# ML estimates for known or invented materials (not first-principles results)

Within ML-r²SCAN, monoclinic K3AlO3 (C2/m, No. 12) (remark: without LO-TO splitting) is found to have a highest zone-center phonon of 774 cm-1. Within ML-HSE06 + spin-orbit coupling, the InAs/ZnCdSe (50% Zn) heterojunction on a (110) In0.5625Ga0.4375Sb substrate (remark: this method failed a lab check) is found to have a hole barrier from the first layer into the second of 0.7 eV. tetragonal Er4Si15GeMo8S3 (I4mm, No. 107) was studied in ML-r²SCAN, where its bulk modulus equals 159 GPa. Within ML-r²SCAN+rVV10, glassy Al0.79La0.21O0.52N0.66 (remark: a learned potential made the glass) is found to have a Young's modulus of 149 GPa. Within ML-r²SCAN+rVV10, a (001)-oriented surface of orthorhombic CsDyAs2Se5 (Pnma, No. 62) (remark: 4f levels left out) is found to have an ionization potential of 5.1 eV. Nb on V's site in CuVO3 (R-3) was studied in an ML model of the study of a defect (r²SCAN, against HSE06's band edges) (remark: further charges may be stable), where its defect's formation energy in mid-gap, under the growth that favours it equals 1.1 eV. Within ML-HSE06 + spin-orbit coupling, the AlGaN (18.75% Al)/MgZnO (31.25% Mg) heterojunction on a (10−10) Al0.1875Ga0.8125N substrate (remark: this method failed a lab check) is found to have an electron barrier from the first layer into the second of -0.2 eV. tetragonal Sc2MnPd5Si2 (P4/mbm, No. 127) was studied in ML-r²SCAN, where its shear modulus equals 52 GPa.